Machine-learning estimates, not calculations

Crystal, Method, Remark, W_sep [J/m2]
trigonal SrMg2Bi2(0001) with a cubic LaH2(111) overlayer, ML-estimated r²SCAN+rVV10, this method failed a lab check: work of separation, 1
Ir(111)/β-silicon nitride-type Si3N4(0001) interface, ML-estimated r²SCAN+rVV10, this method failed its lab check, 2.88